{"compound": "C24H20O4PRe", "space_group": "I-4", "system": "(101) surface", "method": "ML-r²SCAN+U", "surface energy per unit area [J m⁻²]": 0.07}